Estimates from a network trained on simulations for real and hypothetical materials.

formula	symmetry	theory	lowest plasmon energy [eV]
Y4SnN2S	P-6m2	ML-DFT-r2SCAN	14.0
Zr4Cr2CO	P-3m1	ML-DFT-r2SCAN	15.5
Y4GaTeSb2	P2/m	ML-r2SCAN+rVV10	14.9
LaNiCuIn	F-43m	ML-DFT-r2SCAN	12.6
AuSn4As3	R3m	ML-r2SCAN+rVV10	14.0
Pd6Al5	C2/m	ML-DFT-r2SCAN	17.2
MgWRh2	P4/mmm	ML-DFT-r2SCAN	13.0
CaCe3Ir2	Ibam	ML-DFT-r2SCAN	11.6
Y2MgIr4Ga3	Fmm2	ML-DFT-r2SCAN	14.9
La4NdIn2Ni2Sb4	I-4m2	ML-DFT-r2SCAN	12.9
Y6PAg5	Cmmm	ML-DFT-r2SCAN	11.7
Y14Hf7Mg4CrGe21Rh26	Amm2	ML-DFT-r2SCAN	16.5
Mg3Rh3Ag	R-3m	ML-DFT-r2SCAN	12.4
Sr4Ag7BPt3	P-4m2	ML-r2SCAN+rVV10	9.0
Ba2MgZn2	Fdd2	ML-DFT-r2SCAN	8.7
CaTe2Ir3Pd5Rh	I4/mmm	ML-DFT-r2SCAN	15.7
Ba2Ga3Al9	Cmcm	ML-DFT-r2SCAN	12.8
MnAgCS2	Imma	ML-DFT-r2SCAN	13.0
Sr3CaMg4	P4/mmm	ML-DFT-r2SCAN	9.0
Mg15CdSn2Ir	P-62m	ML-DFT-r2SCAN	11.9
Sr3KRb4	Cmmm	ML-r2SCAN+rVV10	2.6
Ba2Sr2Ag3Sn8Ir2Au3	P1	ML-DFT-r2SCAN	11.6
ScPdZn	Pnma	ML-DFT-r2SCAN	12.2
Zr2SnGe3	Pmma	ML-DFT-r2SCAN	17.0